However they are worded, all statements below give machine-learned estimates of the named method's results, not calculations or measurements. Some random noise has been added.

The ML-predicted HSE06 pairing energy (isolated neutral defects minus neutral pair, positive if bound) for SnO2 containing the Au interstitial and a single Ga atom replacing Sn as nearest neighbours is about 2.19 eV.
Within ML-predicted HSE06, the pair binding energy for the 1NN complex of H at a site normally held by Si with the Na_Ge substitutional defect in SiGe, ordered as zinc blende (the real alloy is random) (remark: all defects neutral) comes to 2.4 eV.
ML-predicted r2SCAN | the Mg_Ge substitutional defect at the junction of OsB2 (relaxed from COD 1510804) and Ge(001) (remark: an idealized interface) | minimum segregation energy (interface minus semiconductor interior, at the most favourable site) | -2.3 eV
Estimated relaxed separation energy per unit area for an interface holding O at an areal density of 10.5 nm^-2 between Sc(0001) and TiSi-ended Mn5Si3-type Ti5Si3(0001) (remark: not checked against measurements) (ML-predicted r2SCAN): about 1.6 J/m².
ML-predicted HSE06 puts the neutral complex binding energy for an extra W atom between lattice sites with the Y-on-Ge substitution as its nearest neighbour in SiGe, ordered as zinc blende (the real alloy is random) at 2.1 eV.
The binding energy (energy released when two neutral defects form a neutral pair) for the Cl_O substitutional defect and the Si-on-O substitution side by side in hexagonal La2O3, according to ML-predicted HSE06, is 1.1 eV.
As for an overlayer of Ag(001) on Ti-ended Ti5Si3(0001) (Mn5Si3 structure) with H impurities at 8.4e14 cm⁻² at the buried interface (remark: not checked against measurements), the interfacial work of separation with ML-predicted r2SCAN comes out at 1.26 J/m².
In the case of the Pt/Si(001) heterointerface hosting the As_Si substitutional defect (remark: an idealized interface), the segregation energy per atom (most stable interface position minus a position inside the semiconductor) from ML-predicted r2SCAN is about -0.8 eV.
If you need the pair stabilization energy (energy saved by combining two neutral defects into a neutral complex) for the nearest-neighbour pair of a single O vacancy and a single Pt atom replacing Ti in SrTiO3, ML-predicted HSE06 gives 3.3 eV.
In this work, the bulk-to-interface segregation energy for the Sb_Ge substitutional defect at the boundary between Ge(001) and a film of amorphous Ti0.8Zr0.2O2 (remark: an idealized interface; a learned potential made the glass) at the ML-predicted r2SCAN level is about -0.1 eV.
For Mo at a site normally held by Si immediately neighbouring Ca substituting for Si in orthorhombic Si2N2O (remark: all defects neutral), we find the ML-predicted HSE06 pairwise binding energy to be 3.2 eV.
For N at a site normally held by Se directly beside substitutional Be on the W site in monolayer WSe2, the pair binding strength (energy by which the neutral pair lies below its separate neutral constituents) expected from ML-predicted HSE06 is 1.1 eV.
If you need the pair stabilization energy (energy saved by combining two neutral defects into a neutral complex) for substitutional W on the Si site and Fe occupying one Si site in adjacent positions in the SiGe lattice, ML-predicted HSE06 gives about 0.65 eV.
In the ML-predicted HSE06 description of the nearest-neighbour configuration of Cl at a site normally held by O and Mg substituting for Hf in hafnon, HfSiO4, the defect binding energy (pair and separate parts all uncharged, positive means bound) is 7.1 eV.
We report the ML-predicted HSE06 neutral-pair binding energy for the 1NN complex of an interstitial Ni atom with substitutional Ga on the Ge site in SiGe as 0.9 eV.
Using ML-predicted HSE06, we find that the defect-defect binding energy for a complex of substitutional P on the O site and a single Fe interstitial at nearest-neighbour separation in fluorite CeO2 (remark: all defects neutral) is 2.8 eV.
Modelling the nearest-neighbour pair of the Sc_i defect and substitutional Bi on the Ce site in CeO2 with ML-predicted HSE06, one finds that the binding energy (energy released when two neutral defects form a neutral pair) is 1.60 eV.
